SRuAl11 (C2/m) was studied in ML-DFT (r2SCAN), where its interband imaginary permittivity ε″ at 3 eV equals 19.7.

Within ML-r2SCAN+rVV10, Ba4Ni (#64) is found to have an interband imaginary permittivity ε″ at 3 eV of 5.36.

Within ML-DFT (r2SCAN), CaGdPdZn (Amm2) is found to have an interband imaginary permittivity ε″ at 3 eV of 7.21.

Within ML-DFT (r2SCAN), SrRhZn3 (P4/nmm) is found to have an interband imaginary permittivity ε″ at 3 eV of 9.0.